Estimates for ideal, clean interfaces

We ran ML-predicted r²SCAN+rVV10 on a cubic Au(111)/cubic LaZn(100) stack and found that its interface separation energy is 2.9 J m-2.
When an orthorhombic Ba2ZnAs2(110)/monoclinic NdCuS2(001) stack is calculated with ML-predicted r²SCAN+rVV10, the interface separation energy is 0.86 J m-2.
We ran ML-predicted r²SCAN+rVV10 on Pm-3m ScRh3(100) on I4/mcm RbN3(001) (remark: this method failed a lab check: work of separation) and found that its interface separation energy is 1.25 J m-2.
When Fm-3m Co(110) on Pbcn FeAl3Si2(110) is calculated with ML-predicted r²SCAN+rVV10, the interface separation energy is 3.91 J m-2.
When a tetragonal Mo5Ge3(110)/cubic Ca(111) stack is calculated with ML-predicted r²SCAN+rVV10, the interface separation energy is 2.31 J m-2.
When Pbam Ru5Si3(010) on Pm-3n V3Sn(100) is calculated with ML-predicted r²SCAN+rVV10, the interface separation energy is 4.24 J m-2.
When a cubic Fe(100)/cubic RbCaF3(100) stack is calculated with ML-predicted r²SCAN+rVV10 (remark: this method failed a lab check: work of separation), the interface separation energy is 0.4 J m-2.
When Pmmn CuTe(001) on Pnnm RuSb2(010) is calculated with ML-predicted r²SCAN+rVV10 (remark: this method failed a lab check: work of separation), the interface separation energy is 0.36 J m-2.
When a hexagonal WSe2(0001)/trigonal CaMg2As2(0001) stack is calculated with ML-predicted r²SCAN+rVV10, the interface separation energy is 0.39 J m-2.
We ran ML-predicted r²SCAN+rVV10 on the Mg(0001)–CoSi(110) interface (remark: this method has passed no lab check, and failed one on pairs that react) and found that its work of interfacial separation per unit area is 2.03 J m-2.
We ran ML-predicted r²SCAN+rVV10 on an orthorhombic Cu2GeTe3(101)/orthorhombic HfSi2(010) stack and found that its interface separation energy is 2.2 J m-2.
We ran ML-predicted r²SCAN+rVV10 on the Be(0001)–ε-TaN-type TaN(10−11) interface (remark: this method has passed no lab check, and failed one on pairs that react) and found that its work of interfacial separation per unit area is 3.15 J m-2.
We ran ML-predicted r²SCAN+rVV10 on a cubic ZnGa2O4(110)/rhombohedral CsGeI3(11-20) stack and found that its interface separation energy is 0.56 J m-2.
We ran ML-predicted r²SCAN+rVV10 on a monoclinic Sr2Ru3O10(100)/cubic NdHg(110) stack and found that its interface separation energy is 3.66 J m-2.
When Fm-3m Co2FeAl(110) on P63/mmc Zn(0001) is calculated with ML-predicted r²SCAN+rVV10, the interface separation energy is 2.49 J m-2.
When P63/mcm Hf5Ge3(10-10) on I4/mmm Y2BiO2(001) is calculated with ML-predicted r²SCAN+rVV10, the interface separation energy is 2.62 J m-2.
We ran ML-predicted r²SCAN+rVV10 on a rhombohedral PtCoO2(01-12)/orthorhombic Cu2GeTe3(010) stack and found that its interface separation energy is 1.28 J m-2.
When a hexagonal Co(0001)/monoclinic GdNbO4(110) stack is calculated with ML-predicted r²SCAN+rVV10 (remark: this method failed a lab check: work of separation), the interface separation energy is 1.03 J m-2.
When a tetragonal TiAlN2(110) [rock salt (100)]/tetragonal Ta2Ni(110) stack is calculated with ML-predicted r²SCAN+rVV10, the interface separation energy is 3.15 J m-2.
We ran ML-predicted r²SCAN+rVV10 on an orthorhombic NiSi(111)/cubic C(100) stack (remark: this method failed a lab check: work of separation) and found that its interface separation energy is 6.09 J m-2.
When a cubic Au(111)/tetragonal BPO4(100) stack is calculated with ML-predicted r²SCAN+rVV10 (remark: this method failed a lab check: work of separation), the interface separation energy is 0.31 J m-2.
When P63/mmc Pm(0001) on P21/c Co2Al9(101) is calculated with ML-predicted r²SCAN+rVV10, the interface separation energy is 3.01 J m-2.
We ran ML-predicted r²SCAN+rVV10 on P63/mmc Ti2AlN(0001) on P63/mmc LiNbO2(0001) (remark: this method failed a lab check: work of separation) and found that its interface separation energy is 1.12 J m-2.
When the In(101)–BaWO4(101) interface is calculated with ML-predicted r²SCAN+rVV10 (remark: this method failed a lab check: a work of adhesion's change between two substrates), the work of interfacial separation per unit area is 0.39 J m-2.
When P63/mmc Zn(0001) on Fm-3m CaSe(100) is calculated with ML-predicted r²SCAN+rVV10 (remark: this method failed a lab check: work of separation), the interface separation energy is 0.62 J m-2.
We ran ML-predicted r²SCAN+rVV10 on P4/mmm FePt(001) on Pm-3m NdCd(100) and found that its interface separation energy is 4.44 J m-2.
When Im-3m W(100) on I-42m Cu2CdGeTe4(001) is calculated with ML-predicted r²SCAN+rVV10 (remark: this method failed a lab check: work of separation), the interface separation energy is 2.86 J m-2.
When R-3m PdCoO2(0001) on Pca21 HfO2(210) is calculated with ML-predicted r²SCAN+rVV10 (remark: this method failed a lab check: work of separation), the interface separation energy is 2.21 J m-2.
When P-3m1 Er2O2Se(01-11) on F-43m GaN(110) is calculated with ML-predicted r²SCAN+rVV10, the interface separation energy is 1.03 J m-2.
We ran ML-predicted r²SCAN+rVV10 on P63/mmc Be(10-11) on Im-3m Cs(110) and found that its interface separation energy is 0.97 J m-2.
When a cubic LiF(100)/tetragonal Ba2CaWO6(110) stack is calculated with ML-predicted r²SCAN+rVV10, the interface separation energy is 0.6 J m-2.
We ran ML-predicted r²SCAN+rVV10 on a cubic HoRh(111)/cubic Al(111) stack and found that its interface separation energy is 3.58 J m-2.